# Machine-learning estimates for known or invented materials

| Compound | Functional | Remark | Result |
|---|---|---|---|
| amorphous Si59Mg34Ti7 oxynitride with 14% N | ML-HSE | a learned potential made the glass | estimated gap with tail states 3.8 eV |
| amorphous Ta38Al37Ge25 oxide | ML-r²SCAN | a learned potential made the glass | estimated gap with tail states 3.8 eV |
| amorphous 59.1MgO·13.6Y₂O₃·27.3TeO₂ | ML-r²SCAN | a learned potential made the glass | estimated gap with tail states 3.2 eV |
| amorphous Si₁₃Se₇₃S₁₄ | ML-r2SCAN+D3 | a learned potential made the glass | estimated gap without tail states 1.9 eV |
| amorphous 51SiO₂·44.8MgO·4.2La₂O₃ | ML-HSE | a learned potential made the glass | estimated gap with tail states 5.5 eV |
| amorphous La48Sb40Sr12 oxynitride with 15% N | ML-r²SCAN | a learned potential made the glass | estimated gap with tail states 2.7 eV |
| amorphous La48Si26Sr18Ta8 oxide | ML-HSE | a learned potential made the glass | estimated gap with tail states 5.3 eV |
| amorphous As80Ti13La7 oxide | ML-HSE | a learned potential made the glass | estimated gap with tail states 4.4 eV |
| amorphous Ge₁₀As₆₄Te₂₆ | ML-HSE | a learned potential made the glass | estimated gap without tail states 1.5 eV |
| amorphous Si₀.₉₂Ta₀.₀₈O₁.₅₈₇N₀.₃₀₂ | ML-r²SCAN | a learned potential made the glass | estimated gap with tail states 2.9 eV |
| amorphous 67MgO·19.3SiO₂·8.5Sc₂O₃·5.1Ta₂O₅ | ML-r²SCAN | a learned potential made the glass | estimated gap with tail states 4.1 eV |
| amorphous Ge₅Si₅As₁₄Se₇₆ | ML-r2SCAN+D3 | a learned potential made the glass | estimated gap without tail states 1.7 eV |